These calculated values have been blurred a little, so none is exact.

The approximate r²SCAN+rVV10 with HSE06 band edges value of the electron barrier for TiN (001) in contact with LiYF4 (112) is 2.6 eV.
The table lists the approximate r²SCAN+rVV10 with HSE06 band edges electron barrier for P-6m2 ZrTe (11-20) on top of C222_1 Y3TaO7 (110) (remark: this method failed a lab check: a barrier's change between two metals on one substrate) as 0.4 eV.
System: Na on an In2AsP (001) substrate (remark: this method failed a lab check: a barrier's change between two contacts on one III–V crystal; this method failed a lab check: a barrier's change between two nitrides or other such compounds on Si or Ge); functional: approximate r²SCAN with HSE06 band edges; electron barrier: -0.9 eV.
In this work, the electron barrier for Sc5Pb3 on an AlN (000-1) substrate (remark: this method failed its lab check) at the approximate r²SCAN with HSE06 band edges level is 2.13 eV.
Approximate r²SCAN+rVV10 with HSE06 band edges electron barrier for Fm-3m Th(111) on P-3m1 La2O2S(0001) (remark: this method failed a lab check: a barrier's change between two metals on one substrate): 0.64 eV.
In the case of Cu (111) in contact with Li2CO3 (001), the electron barrier from approximate r²SCAN+rVV10 with HSE06 band edges is 4.46 eV.
Our approximate r²SCAN+rVV10 with HSE06 band edges estimate of the electron barrier for P4/mmm TaRu (101) on top of I-42d ZnSnSb2 (110) (remark: this method failed a lab check: a barrier's change between two metals on one substrate) is about 0.49 eV.
Question: For Zn(0001) on LaGaO3(120) (orthorhombic perovskite structure), what is the electron barrier in approximate r²SCAN+rVV10 with HSE06 band edges? Answer: 2.08 eV.
Approximate r²SCAN with HSE06 band edges predicts the electron barrier for Zr2Cu on GaAs(110) (remark: this method failed its lab check) to be 0.4 eV.
According to approximate r²SCAN with HSE06 band edges, the electron barrier for ScPd3 on InAlP2(001) (remark: this method failed its lab check) equals about 0.3 eV.
For WSi2 on a c-BN (001) substrate (remark: this method failed its lab check), the electron barrier expected from approximate r²SCAN with HSE06 band edges is about 3.0 eV.
For HfSi2 on a Ge (001) substrate, approximate r²SCAN with HSE06 band edges gives the electron barrier as 0.28 eV.
Question: For Ti5Si3 on α-Ga2O3(11-20) (remark: this method failed its lab check), what is the electron barrier in approximate r²SCAN with HSE06 band edges? Answer: 0.7 eV.
For Pd(001) on Nb2O5(111) (B-type pentoxide structure), approximate r²SCAN+rVV10 with HSE06 band edges gives the electron barrier as 1.0 eV.
For reference, the approximate r²SCAN with HSE06 band edges electron barrier for Ti2AlC on a diamond (111) substrate (remark: this method failed its lab check) is 4.56 eV.
